ML-HSE06 with spin–orbit coupling predicts that In0.8125Ga0.1875As0.6875P0.3125/AlAs0.5Sb0.5 on AlSb(001) (remark: this method failed a lab check) has a valence-band offset (first layer minus the second layer) of 0.01 eV.
ML-hybrid DFT (HSE06) predicts that tetragonal EuCrWO6 (P42nm, no. 102) has a predicted VBM–CBM gap of 2.28 eV.
ML-r2SCAN+rVV10 with HSE06 band edges gives CeO2(110) on tetragonal ZrO2(101) a valence-band offset (film minus the substrate) of 0.12 eV.
ML-r2SCAN+rVV10 with HSE06 band edges predicts that Ca4P2O(101) on hexagonal CdSe(10-10) has a valence-band offset (film minus the substrate) of 0.79 eV.
an ML model of a dielectric-dependent hybrid with spin–orbit coupling predicts that the β-(AlxGa1−x)2O3 (x = 0.25)/β-AlInxGa1−xO3 (x = 0.5) heterojunction on a (−201) β-Ga2O3 substrate (remark: this method failed a lab check) has a valence-band offset (first layer minus the second layer) of -0.26 eV.
ML-r2SCAN+rVV10 predicts that monoclinic Pd2Cu5 (C2/c, no. 15) has a bulk modulus B_0 of 177 GPa.
ML-r2SCAN+rVV10 predicts that the (001) facet of monoclinic SiTeSe (P21/m, no. 11) has an E_vac − E_F of 4.87 eV.
ML-DFT (r2SCAN) predicts that In and Hf on each other's sites in HfIn (Cmcm) (charge: 0) has a formation energy of a close antisite pair of 1.82 eV.
ML-r2SCAN+rVV10 gives orthorhombic BaGeMo4Se4S6 (Cmc21, no. 36) an electron band mass of 1.46 m0.
ML-r2SCAN+rVV10 with HSE06 band edges predicts that a film of Rh(001) on Li2O(111) has a Φ_Bn of 4.39 eV.
ML-r2SCAN+rVV10 predicts that orthorhombic LiCuSe4 (Pna21, no. 33) has an isotopically pure average lattice thermal conductivity at room temperature (r2SCAN, BTE) of 1.09 W/mK.
ML-r2SCAN+rVV10 with HSE06 band edges predicts that monolayer HfS2 on As(0001) (remark: this method failed a lab check) has a Φ_Bn of 0.24 eV.